Output of a DFT surrogate for real and hypothetical materials (not simulated directly):

- ZrTiAs (P-3m1): ML-r2SCAN colour CIELAB (L*) 76.8